Within ML-r2SCAN with HSE06 band edges, an O substitutional on Sb in ScTaCo₂Sb₂ (Pmn2₁, no. 31) (remark: further charges may be stable) is found to have an acceptor level (0/-1) above E_v of 0.56 eV.

Fe on Sb's site in Ca2ScSbO6 (P21/c) was studied in ML-r2SCAN with HSE06 band edges (remark: further charges may be stable), where its acceptor level (0/-1) above E_v equals 2.06 eV.

The B vacancy in Ba₆CaZr(BO₃)₆ (R3̄, no. 148) was studied in ML-r2SCAN with HSE06 band edges (remark: further charges may be stable), where its acceptor level (0/-1) above E_v equals 2.27 eV.

A Mg substitutional on Ga in Sr₂GaAlSe₅ (Cmc2₁, no. 36) was studied in ML-r2SCAN+rVV10 with HSE06 band edges (remark: further charges may be stable), where its acceptor level (0/-1) above E_v equals 0.42 eV.

Within ML-r2SCAN+rVV10 with HSE06 band edges, a K substitutional on Ba in BaMoS₄ (Cc, no. 9) (remark: further charges may be stable) is found to have an acceptor level (0/-1) above E_v of 0.39 eV.

Ag on the Sn site in Ag₂BeSnS₄ (I4̄2m, no. 121) was studied in ML-DD-RSH-CAM (remark: further charges may be stable), where its acceptor level (0/-1) above E_v equals 0.74 eV.

N on S's site in BiIrS (P213) was studied in ML-r2SCAN with HSE06 band edges (remark: further charges may be stable), where its acceptor level (0/-1) above E_v equals 0.61 eV.

Within ML-DD-RSH-CAM, the As vacancy in CaMn₂As₂ (P4₂mc, no. 105) (remark: further charges may be stable) is found to have an acceptor level (0/-1) above E_v of 1.18 eV.

The Cu vacancy in Cu₃PSe₄ (I4̄2m, no. 121) was studied in ML-r2SCAN with HSE06 band edges (remark: further charges may be stable), where its acceptor level (0/-1) above E_v equals 0.02 eV.

C on H's site in C7H7N3O (P21/c) was studied in ML-hybrid DFT (HSE06) (remark: further charges may be stable), where its acceptor level (0/-1) above E_v equals 2.58 eV.

Within ML-r2SCAN with HSE06 band edges, a Nb substitutional on Mo in Li₂Mo₂O₇ (P1̄, no. 2) (remark: further charges may be stable) is found to have an acceptor level (0/-1) above E_v of 1.74 eV.

A Si substitutional on N in BeSnNP (I2₁2₁2₁, no. 24) was studied in ML-DD-RSH-CAM (remark: further charges may be stable), where its acceptor level (0/-1) above E_v equals 1.15 eV.

A S substitutional on F in RbTl₂Zn₂F₇ (I4/mmm, no. 139) was studied in ML-r2SCAN with HSE06 band edges (remark: further charges may be stable), where its acceptor level (0/-1) above E_v equals 1.95 eV.

Within ML-hybrid DFT (HSE06), the Sb vacancy in HgAl₄Sb₄Se (R3m, no. 160) (remark: further charges may be stable) is found to have an acceptor level (0/-1) above E_v of 0.59 eV.

The Mg vacancy in Cu₂MgSnTe₂Se₂ (C2, no. 5) was studied in ML-r2SCAN+rVV10 with HSE06 band edges (remark: further charges may be stable), where its acceptor level (0/-1) above E_v equals 0.05 eV.

Sb on S's site in SrLaHfZr3SbS9 (R3m) was studied in ML-hybrid DFT (HSE06) (remark: further charges may be stable), where its acceptor level (0/-1) above E_v equals 0.23 eV.

A C substitutional on N in BeSiN₂ (Pna2₁, no. 33) was studied in ML-hybrid DFT (HSE06) (remark: further charges may be stable), where its acceptor level (0/-1) above E_v equals 1.98 eV.

Within ML-r2SCAN+rVV10 with HSE06 band edges, an O substitutional on Te in Sr₉Al₂Zn₃SnTe₁₃ (I4̄m2, no. 119) (remark: further charges may be stable) is found to have an acceptor level (0/-1) above E_v of 1.24 eV.

A N substitutional on O in SrSeO₃ (P2₁/m, no. 11) was studied in ML-r2SCAN with HSE06 band edges (remark: further charges may be stable), where its acceptor level (0/-1) above E_v equals 2.08 eV.

Within ML-hybrid DFT (HSE06), a Dy substitutional on K in KBH₄ (P4₂/nmc, no. 137) (remark: further charges may be stable; 4f levels left out) is found to have an acceptor level (0/-1) above E_v of 7.49 eV.

Sb on Al's site in AgAlS2 (P-4m2) was studied in ML-r2SCAN+rVV10 with HSE06 band edges (remark: further charges may be stable), where its acceptor level (0/-1) above E_v equals 2.02 eV.

The O vacancy in BaB₂O₄ (Pbcn, no. 60) was studied in ML-hybrid DFT (HSE06) (remark: further charges may be stable), where its acceptor level (0/-1) above E_v equals 6.44 eV.

Mg on Zr's site in Sr2Zr3O8 (C2/m) was studied in ML-r2SCAN with HSE06 band edges (remark: further charges may be stable), where its acceptor level (0/-1) above E_v equals 1.39 eV.

Within ML-r2SCAN+rVV10 with HSE06 band edges, a Pb substitutional on Bi in BiScS₃ (P2₁/m, no. 11) (remark: further charges may be stable) is found to have an acceptor level (0/-1) above E_v of 0.22 eV.

A N substitutional on As in BAs (F4̄3m, no. 216) was studied in ML-r2SCAN with HSE06 band edges (remark: further charges may be stable), where its acceptor level (0/-1) above E_v equals 1.54 eV.

Within ML-DD-RSH-CAM, Ni on Zn's site in ZnSnAs2 (I-42d) (remark: further charges may be stable) is found to have an acceptor level (0/-1) above E_v of 0.74 eV.

A Be substitutional on Al in GaAl₂N₃ (Cc, no. 9) was studied in ML-r2SCAN with HSE06 band edges (remark: further charges may be stable), where its acceptor level (0/-1) above E_v equals 1.13 eV.

A Zr substitutional on Y in Y₂Si₂O₇ (P2₁/c, no. 14) was studied in ML-hybrid DFT (HSE06) (remark: further charges may be stable), where its acceptor level (0/-1) above E_v equals 6.52 eV.

Bi on the Ba site in BaBiO₃ (P3̄, no. 147) was studied in ML-hybrid DFT (HSE06) (remark: further charges may be stable), where its acceptor level (0/-1) above E_v equals 0.78 eV.

N on O's site in Bi3Al5O12 (Ia-3d) was studied in ML-hybrid DFT (HSE06) (remark: further charges may be stable), where its acceptor level (0/-1) above E_v equals 0.93 eV.

A Cu substitutional on Sr in SrGaTaO₅ (C2/c, no. 15) was studied in ML-r2SCAN with HSE06 band edges (remark: further charges may be stable), where its acceptor level (0/-1) above E_v equals 2.90 eV.

Within ML-DD-RSH-CAM, a Li substitutional on Cd in CdCN₂ (R3̄m, no. 166) (remark: further charges may be stable) is found to have an acceptor level (0/-1) above E_v of 0.51 eV.